Q: What does ML-r2SCAN meta-GGA give for the (001) face of CaDy₂O₄ (C2/m, monoclinic) (from the bulk band edges) (remark: 4f levels left out)?
A: The IP is 5.9 eV.

Q: What does ML-r2SCAN meta-GGA give for Th₂Zr₆Zn₇N₅ (Pmc2₁, orthorhombic)?
A: The intrinsic resistivity at 300 K is 68 micro-ohm cm.

Task: estimate the ML-r2SCAN meta-GGA result for Bi₂AuO₄F (P2₁2₁2₁, orthorhombic).
Answer: ΔHf -1.2 eV per atom

Q: What does an ML model of the study of a defect (r2SCAN, against HSE06's band edges) give for an interstitial hydrogen atom (Hᵢ) in Al₂Ge₂O₇ (C2/c, monoclinic) (remark: further charges may be stable)?
A: The energy of formation of the defect with the Fermi energy at the gap centre, in the growth limit that favours it is 0.4 eV.

Task: estimate the ML model of a dielectric-dependent hybrid + spin-orbit coupling result for a LaGa₀.₇₅Sc₀.₂₅O₃/Sr₀.₅Ca₀.₅Sn₀.₂₅Ti₀.₇₅O₃ heterostructure on a (001) PrScO₃ substrate (remark: this method failed a lab check).
Answer: band offset CBM(second layer) − CBM(first layer) -2.5 eV

Q: What does ML-r2SCAN+rVV10 give for Fm-3m LiF(100) on R-3 BaSnF6(11-20) (remark: this method failed a lab check)?
A: The work of separation is 0.3 J/m^2.

Task: estimate the ML-r2SCAN with HSE06 band edges result for bromine substituting for oxygen (Br(O)) in calcium magnesium pyrophosphate (CaMgP₂O₇) (P1̄, triclinic) (Δμ at the growth limit of lowest defect ΔHf) (remark: further charges may be stable).
Answer: formation energy with the Fermi level at midgap 2.4 eV

Q: What does ML-r2SCAN with hybrid band edges give for a-Mg₀.₆Tm₀.₄O₁.₂ on 1L WS₂ (remark: a learned potential made the glass; this method failed a lab check; 4f levels left out)?
A: The band offset CBM(insulator) − CBM(semiconductor) is 2.8 eV.

Task: estimate the ML model of a learned potential result for a-Sr₂₂.₅Ge₁₆.₇Mg₂.₅O₅₈.₃.
Answer: mass density 4.2 g/cm3

Q: What does ML-HSE06 hybrid DFT give for the (111) face of neodymium stannate (Nd₂Sn₂O₇) (C2/m, monoclinic) (from the bulk band edges) (remark: 4f levels left out)?
A: The IP is 7.1 eV.

Q: What does ML-HSE06 + spin-orbit coupling give for an Al₀.₀₆₂₅Ga₀.₉₃₇₅As₀.₁₂₅Sb₀.₈₇₅/In₀.₄₃₇₅Ga₀.₅₆₂₅As₀.₀₆₂₅Sb₀.₉₃₇₅ heterostructure on a (001) InP₀.₆₈₇₅Sb₀.₃₁₂₅ substrate (remark: this method failed a lab check)?
A: The band offset CBM(second layer) − CBM(first layer) is -0.1 eV.

Task: estimate the ML-r2SCAN meta-GGA result for ScRhAl (I4mm, tetragonal).
Answer: bulk modulus 127 GPa